Estimates from a network trained on simulations for known or invented materials (not first-principles results):

hexagonal Ta4AlC3(0001) on hexagonal MoSe2(0001) was studied in ML-r2SCAN+rVV10, where its interfacial dipole equals 0.35 eV.
TiWSi4 (Pna21) was studied in ML-r2SCAN, where its absorptive part ε_2 of the interband dielectric function averaged from 800 to 2500 nm equals 21.9.
monoclinic TiYLa8S14 (C2) (absolute temperature 300 K) was studied in ML-r2SCAN+rVV10, where its specific-heat-weighted anharmonic phonon linewidth in percent of frequency equals 2.13.
Be2As2O7 (P-1) was studied in ML-r2SCAN, where its average volume per atom equals 10.15 A^3/atom.
Within ML-r2SCAN, monoclinic PbSn3Cr2O12 (P21) is found to have an energy of the lowest non-ferromagnetic order relative to the ferromagnetic state of 1 meV per magnetic atom.
Within ML-r2SCAN+rVV10, orthorhombic CaSbS2Br (Pnma) (absolute temperature 300 K) is found to have an off-diagonal contribution to lattice thermal conductivity in percent of 19.2.
Within ML-r2SCAN+rVV10, NaCl (Pm-3m) is found to have a Poisson's ratio σ of 0.307.
In0.75Al0.1875Ga0.0625As/Hg0.5625Zn0.25Mg0.1875S on InAs(001) was studied in ML-HSE06+SOC, where its estimated energy gap of the first layer equals 0.57 eV.
orthorhombic Au4YP2F (Pmmn) was studied in ML-r2SCAN+rVV10, where its N(E_F) equals 0.173 per eV per atom.
Ni4SnGeO8 (Immm) was studied in ML-r2SCAN+U, where its bulk modulus equals 187 GPa.
Within ML-r2SCAN, the monoclinic MnSbSBrO (11-1) surface (C2/c) is found to have an estimated surface band gap of 1.69 eV.
Ga–Ge–Se glass (16 at.% Ga, 31 at.% Ge and 53 at.% Se) was studied in ML-r2SCAN+rVV10 (remark: a learned potential made the glass), where its average coordination number Z equals 3.1.
rhombohedral B14H12ClP5 (R-3) was studied in ML-r2SCAN+rVV10 shifted to the HSE06 gap, where its V_d equals 22.8.
Within ML-r2SCAN+rVV10, orthorhombic Bi5Y (Cmmm) is found to have an imaginary part of the interband dielectric function at 1 eV of 58.
tetragonal CaBa3S4 (P4/mmm) was studied in ML-r2SCAN+SOC, where its valence-band linear Rashba/Dresselhaus spin-splitting coefficient equals 0.0000 eV Å.
monoclinic ScBi2K3S6 (C2/m) was studied in ML-r2SCAN shifted to the HSE06 gap+SOC, where its lowest photon energy with direct absorption coefficient α_dir ≥ 1 μm⁻¹ equals 2.35 eV.